Estimates for ideal, clean interfaces

When the cubic terbium arsenide (100)/hexagonal Zr3Al3C5 (0001) interface is calculated with estimated r2SCAN+rVV10, the separation work is 1.56 J/m2.
When the trigonal titanium diselenide (0001)/cubic iridium (111) interface is calculated with estimated r2SCAN+rVV10, the separation work is 1.43 J/m2.
We ran estimated r2SCAN+rVV10 on the hexagonal trititanium aluminide (10-10)/trigonal titanium disulfide (0001) interface (remark: this method failed a lab check: work of separation) and found that its separation work is 3.02 J/m2.
We ran estimated r2SCAN+rVV10 on the tetragonal pentamolybdenum trisilicide (110)/rhombohedral sodium bifluoride (01-12) interface (remark: this method failed a lab check: work of separation) and found that its separation work is 0.95 J/m2.
We ran estimated r2SCAN+rVV10 on the hexagonal ZrNi3 (10-10)/orthorhombic Cr3C (010) interface and found that its separation work is 5.53 J/m2.
We ran estimated r2SCAN+rVV10 on the cubic scandium monosulfide (100)/orthorhombic platinum monogermanide (011) interface and found that its separation work is 1.37 J/m2.
When the cubic copper (110)/tetragonal Hf3Ge2 (100) interface is calculated with estimated r2SCAN+rVV10, the separation work is 3.72 J/m2.
We ran estimated r2SCAN+rVV10 on R32 Ni3S2(10-11) on Pm-3m TaIr3(111) and found that its separation work is 2.68 J/m2.
We ran estimated r2SCAN+rVV10 on Pm-3m TiIr3(110) on C2/m Y2Si2O7(110) (remark: this method failed a lab check: work of separation) and found that its separation work is 1.41 J/m2.
We ran estimated r2SCAN+rVV10 on the hexagonal vanadium aluminum carbide (0001)/rhombohedral RbLaS2 (0001) interface (remark: this method failed a lab check: work of separation) and found that its separation work is 0.38 J/m2.
We ran estimated r2SCAN+rVV10 on Fd-3m Co3O4(110) on Fm-3m SrF2(110) and found that its separation work is 1.11 J/m2.
We ran estimated r2SCAN+rVV10 on the cubic Ti3InN (110)/tetragonal neodymium oxychloride (001) interface (remark: this method failed a lab check: work of separation) and found that its separation work is 1.19 J/m2.